Sr3CuMnO6 (space group P21/c) by ML-r2SCAN+U → shear modulus 64 GPa
ordered K₁.₅Na₁.₅As (space group #166), Asᵢ by ML-HSE06 (remark: further charges may be stable) → (+/0) donor level above the valence band 0.54 eV
MgF₂(100) with a NiGe(001) overlayer by ML-r2SCAN+rVV10 with HSE06 band edges (remark: this method failed a lab check) → electron barrier height 2.60 eV
CuSr₂(AsO₄)₂ (space group #2) by ML-r²SCAN → predicted bandgap energy 1.95 eV
Li5NbO5 (space group C2/c) by ML-r²SCAN (remark: without LO-TO splitting) → maximum zone-center phonon frequency (no LO-TO splitting) 808 1/cm
V₄TeN₃ (space group #119) by ML-r²SCAN → bulk modulus K 134 GPa
Sc₁₂Ga₆Al (space group #204) by ML-r2SCAN+rVV10 → shear modulus 48.0 GPa
HfMgSi (space group P-62m), (0001) surface by ML-r²SCAN → workfunction 3.64 eV
Li₁₅P₃Se₂S (space group #54) by ML-HSEsol (remark: without LO-TO splitting) → maximum zone-center phonon frequency (no LO-TO splitting) 528 1/cm
BeAg₂GeS₄ (space group #38) by ML-GW (G0W0@r2SCAN) → predicted bandgap energy 2.39 eV
RbMg₃Cu₂Te₄Se₃ (space group #194), (0001) surface by ML-r2SCAN+rVV10 → surface energy 0.30 J/m^2
Ba₁₃Si₃Te₆Pt₂Se₃ (space group #92), Seᵢ by ML-DD-RSH-CAM (remark: further charges may be stable) → (+/0) donor level above the valence band 0.30 eV
MgGaAt5 (space group I-4) by ML-r2SCAN+rVV10 → electron effective mass 0.29 mₑ
Al0.3125Ga0.6875As0.6875P0.3125/In0.375Al0.625As0.25P0.75 on GaSb(110) by ML-HSE06 + SOC (remark: this method failed a lab check) → conduction band lineup (In₀.₃₇₅Al₀.₆₂₅As₀.₂₅P₀.₇₅ measured from Al₀.₃₁₂₅Ga₀.₆₈₇₅As₀.₆₈₇₅P₀.₃₁₂₅) 0.32 eV
amorphous In35As35Al22Zn8 oxide by ML-r2SCAN+rVV10 (remark: a learned potential made the glass) → formation energy -2.07 eV per atom
amorphous ZrSiTe4 on GaN by ML-r2SCAN with hybrid band edges (remark: a learned potential made the glass; this method failed a lab check) → conduction-edge offset (ZrSiTe₄ minus GaN) 0.99 eV